{"compound": "O₆Pt₂Ti", "space_group": "Pnnm, no. 58", "system": "V(Ti), defect formation energy minimized over growth conditions", "method": "ML-r2SCAN with HSE06 band edges", "remark": "further charges may be stable", "formation energy for EF in the middle of the band gap [eV]": 4.93}
{"compound": "Ba₂Cs₂Te₃", "space_group": "I4/mmm, no. 139", "system": "Ca(Cs), defect formation energy minimized over growth conditions", "method": "ML-r2SCAN+rVV10 with HSE06 band edges", "remark": "further charges may be stable", "formation energy for EF in the middle of the band gap [eV]": 0.26}
{"compound": "Si₂Sr", "space_group": "Pnma, no. 62", "system": "Hᵢ, defect formation energy minimized over growth conditions", "method": "ML-r2SCAN with HSE06 band edges", "remark": "further charges may be stable", "formation energy for EF in the middle of the band gap [eV]": 1.22}
{"compound": "AuBaLaSe₂Te", "space_group": "Cmcm, no. 63", "system": "Dy(La), defect formation energy minimized over growth conditions", "method": "ML-r2SCAN+rVV10 with HSE06 band edges", "remark": "further charges may be stable", "formation energy for EF in the middle of the band gap [eV]": 0.21}
{"compound": "Al2SiTe", "space_group": "I-42d", "system": "Mn on Al's site, in the growth that favours it most", "method": "ML-r2SCAN+rVV10 with HSE06 band edges", "remark": "further charges may be stable", "formation energy for EF in the middle of the band gap [eV]": 1.82}
{"compound": "Ag₂GeHgS₄", "space_group": "Pc, no. 7", "system": "Nb(Ge), defect formation energy minimized over growth conditions", "method": "ML-r2SCAN with HSE06 band edges", "remark": "further charges may be stable", "formation energy for EF in the middle of the band gap [eV]": 0.69}
{"compound": "PbTiO3", "space_group": "I4/m", "system": "Al on Ti's site", "method": "an ML model of the study of a defect (r2SCAN, against HSE06's band edges, with one trapped carrier's self-interaction removed)", "remark": "further charges may be stable", "defect formation enthalpy at mid-gap EF under the growth conditions most favourable to the defect [eV]": 0.24}
{"compound": "OS₂Y₂", "space_group": "P2₁/c, no. 14", "system": "Ca(S), defect formation energy minimized over growth conditions", "method": "ML-r2SCAN with HSE06 band edges", "remark": "further charges may be stable", "formation energy for EF in the middle of the band gap [eV]": 2.84}
{"compound": "S₂SeZn₃", "space_group": "Cc, no. 9", "system": "S(Zn), defect formation energy minimized over growth conditions", "method": "ML-r2SCAN with HSE06 band edges", "remark": "further charges may be stable", "formation energy for EF in the middle of the band gap [eV]": 2.80}
{"compound": "PbGa2S4", "space_group": "P4/nbm", "system": "F on S's site, in the growth that favours it most", "method": "ML-r2SCAN+rVV10 with HSE06 band edges", "remark": "further charges may be stable", "formation energy for EF in the middle of the band gap [eV]": 0.51}
{"compound": "K₂Te₃", "space_group": "Pnma, no. 62", "system": "O(Te), defect formation energy minimized over growth conditions", "method": "ML-r2SCAN+rVV10 with HSE06 band edges", "remark": "further charges may be stable", "formation energy for EF in the middle of the band gap [eV]": 1.21}
{"compound": "InAs", "space_group": "F-43m", "system": "Tb on In's site", "method": "an ML model of the study of a defect (r2SCAN+rVV10, against HSE06's band edges)", "remark": "further charges may be stable", "defect formation enthalpy at mid-gap EF under the growth conditions most favourable to the defect [eV]": 1.69}
{"compound": "CdCu₂S₂Se₂Sn", "space_group": "C2, no. 5", "system": "C(Se), defect formation energy minimized over growth conditions", "method": "ML-r2SCAN with HSE06 band edges", "remark": "further charges may be stable", "formation energy for EF in the middle of the band gap [eV]": 4.09}
{"compound": "MoO₄Pb", "space_group": "Pbcm, no. 57", "system": "Cl(O), defect formation energy minimized over growth conditions", "method": "ML-r2SCAN with HSE06 band edges", "remark": "further charges may be stable", "formation energy for EF in the middle of the band gap [eV]": 0.87}
{"compound": "Ca₂GeHfO₆", "space_group": "P2₁/c, no. 14", "system": "Ge(Ca), defect formation energy minimized over growth conditions", "method": "ML-r2SCAN with HSE06 band edges", "remark": "further charges may be stable", "formation energy for EF in the middle of the band gap [eV]": 2.09}
{"compound": "FOY", "space_group": "P2₁/c, no. 14", "system": "Hᵢ, defect formation energy minimized over growth conditions", "method": "ML-r2SCAN with HSE06 band edges", "remark": "further charges may be stable", "formation energy for EF in the middle of the band gap [eV]": 1.52}
{"compound": "Bi₂S₂Te", "space_group": "R3m, no. 160", "system": "Liᵢ, defect formation energy minimized over growth conditions", "method": "ML-r2SCAN+rVV10 with HSE06 band edges", "remark": "further charges may be stable", "formation energy for EF in the middle of the band gap [eV]": 0.02}
{"compound": "Cd4Te3S", "space_group": "Pmm2", "system": "N on S's site, in the growth that favours it most", "method": "ML-r2SCAN+rVV10 with HSE06 band edges", "remark": "further charges may be stable", "formation energy for EF in the middle of the band gap [eV]": 2.68}
{"compound": "B₂BaSe₄", "space_group": "Cc, no. 9", "system": "Baᵢ, defect formation energy minimized over growth conditions", "method": "ML-r2SCAN+rVV10 with HSE06 band edges", "remark": "further charges may be stable", "formation energy for EF in the middle of the band gap [eV]": 4.33}
{"compound": "RuSi", "space_group": "P213", "system": "interstitial H", "method": "an ML model of the study of a defect (r2SCAN, against HSE06's band edges)", "remark": "further charges may be stable", "defect formation enthalpy at mid-gap EF under the growth conditions most favourable to the defect [eV]": 1.54}
{"compound": "Ca₃InSb₃", "space_group": "Pnma, no. 62", "system": "Inᵢ, defect formation energy minimized over growth conditions", "method": "ML-r2SCAN+rVV10 with HSE06 band edges", "remark": "further charges may be stable", "formation energy for EF in the middle of the band gap [eV]": 1.75}
{"compound": "RuGa2", "space_group": "Fddd", "system": "Pm on Ga's site, in the growth that favours it most", "method": "ML-r2SCAN with HSE06 band edges", "remark": "further charges may be stable", "formation energy for EF in the middle of the band gap [eV]": 2.80}
{"compound": "As₂B₃P", "space_group": "Cmc2₁, no. 36", "system": "Ta(B)", "method": "an ML model of the study of a defect (r2SCAN, against HSE06's band edges)", "remark": "further charges may be stable", "defect formation enthalpy at mid-gap EF under the growth conditions most favourable to the defect [eV]": 5.17}
{"compound": "Ca₂Cs₂NpS₆", "space_group": "C2/m, no. 12", "system": "V(Cs), defect formation energy minimized over growth conditions", "method": "ML-r2SCAN with HSE06 band edges", "remark": "further charges may be stable", "formation energy for EF in the middle of the band gap [eV]": 0.74}
{"compound": "CaO₄Zn₃", "space_group": "Cm, no. 8", "system": "Fe(Ca), defect formation energy minimized over growth conditions", "method": "ML-r2SCAN with HSE06 band edges", "remark": "further charges may be stable", "formation energy for EF in the middle of the band gap [eV]": -1.31}
{"compound": "BCuSSe", "space_group": "Cc, no. 9", "system": "S(B), defect formation energy minimized over growth conditions", "method": "ML-r2SCAN with HSE06 band edges", "remark": "further charges may be stable", "formation energy for EF in the middle of the band gap [eV]": 3.53}
{"compound": "ordered MgSiAs₁.₅P₀.₅", "space_group": "C2, no. 5", "system": "Al(Mg)", "method": "an ML model of the study of a defect (r2SCAN, against HSE06's band edges)", "remark": "further charges may be stable", "defect formation enthalpy at mid-gap EF under the growth conditions most favourable to the defect [eV]": 0.42}
{"compound": "NaO₆Ra₂Re", "space_group": "Fm3̄m, no. 225", "system": "Ra(Re), defect formation energy minimized over growth conditions", "method": "ML-r2SCAN with HSE06 band edges", "remark": "further charges may be stable", "formation energy for EF in the middle of the band gap [eV]": 5.79}
{"compound": "Sr2AlSnP", "space_group": "P21/m", "system": "Li on Sr's site, in the growth that favours it most", "method": "ML-r2SCAN+rVV10 with HSE06 band edges", "remark": "further charges may be stable", "formation energy for EF in the middle of the band gap [eV]": 1.53}
{"compound": "Ga₂Te₄Zn", "space_group": "I4̄, no. 82", "system": "Li(Zn), defect formation energy minimized over growth conditions", "method": "ML-r2SCAN+rVV10 with HSE06 band edges", "remark": "further charges may be stable", "formation energy for EF in the middle of the band gap [eV]": 0.01}
{"compound": "Na₂Se₃Si", "space_group": "P1̄, no. 2", "system": "Mg(Si), defect formation energy minimized over growth conditions", "method": "ML-r2SCAN+rVV10 with HSE06 band edges", "remark": "further charges may be stable", "formation energy for EF in the middle of the band gap [eV]": 1.08}